Estimated by a model fitted to DFT

Formula; Symmetry; Case; Functional; Remark; Result
zinc-blende BAs; -; N on As's site next to N on As's site; estimated HSE06; -; charge-neutral pair binding energy 0.04 eV
c-Si; -; Te at a site normally held by Si paired with the O_Si substitutional defect at nearest-neighbour distance; estimated HSE06; -; binding energy (positive if they attract) (O_Si(0) + Te_Si(+1) → O_Si–Te_Si(+1)) 2.38 eV
monoclinic HfO2; -; Te_O-H_i pair; ML-estimated HSE06; -; binding energy (positive if they attract) (Fermi level at the conduction band's bottom) 0.21 eV
4H-SiC; P63mc; nearest-neighbor pair of a N interstitial and a Zn_Si substitution; ML-estimated HSE06; shallow levels aren't counted; thermodynamic charge transition level (0/-1) from the valence band 1.3 eV
bixbyite Sc2O3; -; +2 state of Sn on interstitial sites; ML-estimated r2SCAN; -; migration energy 1.67 eV
cubic InP; F-43m; complex of a Lu_In substitution and a P_In substitution; ML-HSE06; -; binding energy (positive if they attract) (Lu_In(0) + P_In(+2) → Lu_In–P_In(+2)) 0.1 eV
C; Fd-3m; extra K atom between lattice sites and Cl substituting for C side by side; estimated HSE06; shallow levels aren't counted; transition level below conduction band (0/-1) 1.56 eV
zinc-blende GaP; F-43m; Ga vacancy next to a Mn atom at an interstitial site; surrogate HSE06; shallow levels aren't counted; +1/0 level, VBM-referenced 0.06 eV
α-quartz SiO2; -; Sn on the Si sublattice next to the Ag-on-Si substitution; surrogate HSE06; shallow levels aren't counted; ε(+1/0) − E_V 0.64 eV
Al2O3; -; interstitially diffusing Mn with charge +3, θ-phase; ML-predicted r2SCAN; -; hopping barrier for long-range diffusion 0.97 eV
rhombohedral LaAlO3; -; potassium on the aluminum site beside an indium atom occupying an aluminum site; surrogate HSE06; -; energy released by the reaction In_Al(0) + K_Al(+2) → In_Al–K_Al(+2) 0.02 eV
hexagonal La2O3; -; C_La-C_O complex; ML-HSE06; shallow levels aren't counted; (-1/-3) level measured from the valence band maximum 4.21 eV
zinc-blende AlAs; -; nearest-neighbour pair of substitutional Sr on the Al site and an extra Li atom between lattice sites; estimated HSE06; -; E_B (neutral) 2.26 eV
wurtzite GaN; -; interstitial W atoms in charge state +4; ML-HSE06; -; diffusion barrier 1.79 eV
rutile GeO2; -; complex of a single Si atom replacing O and Al on the Ge sublattice at nearest-neighbour separation; ML-HSE06; -; association energy for Al_Ge(-1) + Si_O(+6) → Al_Ge–Si_O(+5) 2.93 eV
rutile (TiO2); -; interstitial Ni atom and Mn at an interstitial site on neighbouring sites; estimated HSE06; -; binding energy of the neutral pair 0.29 eV
sinoite (Si2N2O); -; Cl on the N sublattice directly beside Al occupying one Si site; ML-estimated HSE06; -; energy gain upon Al_Si(-1) + Cl_N(0) → Al_Si–Cl_N(-1) 0.51 eV
wurtzite AlN; -; C occupying one Al site paired with a vacancy left by a missing N atom at nearest-neighbour distance; ML-predicted HSE06; -; binding energy (positive if they attract) (C_Al(-1) + v_N(0) → C_Al–v_N(-1)) 3.18 eV
CuAu-I ordered InGaAs2; -; complex of one Sr atom in place of a host Ga atom and Be at a site normally held by Ga at nearest-neighbour separation, an ordered alloy; ML-estimated HSE06; -; neutral-state association energy 0.49 eV
bulk 2H-WSe2; -; Ga_W-Ti_W complex; estimated HSE06; -; fixed-charge binding energy for Ga_W(-2) + Ti_W(-1) → Ga_W–Ti_W(-3) -0.57 eV
ZrO2; -; interstitially diffusing Zn in the 0 charge state, monoclinic; surrogate HSE06; -; kinetic barrier to long-range diffusion 1.97 eV
zinc-blende GaSb; -; Te-on-Sb substitution with an interstitial Li atom as its nearest neighbour; estimated HSE06; -; defect-pair binding energy for Te_Sb(+1) + Li_i(+1) + 2 e⁻ → Te_Sb–Li_i(0) 0.02 eV
rock-salt MgO; -; Ca_Mg substitution next to Sr replacing a Mg atom; ML-estimated HSE06; -; fixed-charge binding energy for Ca_Mg(0) + Sr_Mg(+1) → Ca_Mg–Sr_Mg(+1) 0.03 eV
ZrSiO4; I41/amd; Ga interstitial in charge state +3, zircon-type; ML-predicted r2SCAN; -; migration enthalpy 0.31 eV
β-Ga2O3; -; Ca on Ga's site next to Mg on Ga's site; ML-HSE06; shallow levels aren't counted; transition level below conduction band (-1/-2) 2.71 eV
Hf0.5Zr0.5O2 in hafnia's polar orthorhombic form, with Hf and Zr in alternate (001) planes; -; complex of substitutional Be on the Hf site and substitutional Ta on the Zr site at nearest-neighbour separation; ML-estimated HSE06; -; binding energy (positive if they attract) (Be_Hf(-2) + Ta_Zr(-3) → Be_Hf–Ta_Zr(-5)) -0.44 eV
SnO; P4/nmm; S migration by the interstitial mechanism, tetragonal, charge +2; ML-predicted r2SCAN; -; migration barrier 1.1 eV
Y2O3; -; Cu(Y) diffusing via V(Y) with charge -5, bixbyite; ML-predicted r2SCAN; -; migration enthalpy 2.14 eV
2H-WS2; P63/mmc; Al_W-Cl_S complex; ML-estimated HSE06; -; binding energy (positive if they attract) (Al_W(-2) + Cl_S(+1) → Al_W–Cl_S(-1)) 1.63 eV
zinc-blende CdTe; -; Fe_Cd-Cr_i pair; ML-estimated HSE06; shallow levels aren't counted; transition level for +2/+1 relative to the VBM 0.34 eV
molybdenite (MoS2); P63/mmc; nearest-neighbour pair of the Ba-on-Mo substitution and the Cu-on-Mo substitution; ML-HSE06; shallow levels aren't counted; transition level for 0/-1 relative to the VBM 0.23 eV
fluorite CaF2; -; Mo substituting Ca and migrating via a Ca vacancy in charge state 0; estimated r2SCAN; -; rate-limiting migration barrier 2.77 eV